PdCu/InGaAs2(001) / ML-r²SCAN with HSE06 band edges (remark: this method failed a lab check) / barrier height Φ_Bn 0.01 eV
Pt5YAs in P4/mmm / ML-r²SCAN / E_form -0.74 eV/atom
NaF in P63mc / ML-r²SCAN (remark: without LO-TO splitting) / highest optical phonon frequency at Γ 311 cm⁻¹
Mg2ZrCr3MoPt9 in P4/mmm / ML-r²SCAN / E_form -0.67 eV/atom
amorphous Si63Sr37 oxynitride with 15% N / ML-r²SCAN+rVV10 (remark: a learned potential made the glass) / energy of formation from the elements -2.84 eV/atom
La6GeTe5 in P-3m1 / ML-r²SCAN / shear modulus μ 28.7 GPa
Na2BaGe2 in I4/mmm / ML-r²SCAN / average linear thermal expansion coefficient at 300 K 24.9 ppm/K
Cs3Fe2P3OsO12 in P-3 / ML-r²SCAN+U and HSE06 / high-frequency dielectric constant ε_∞ 2.99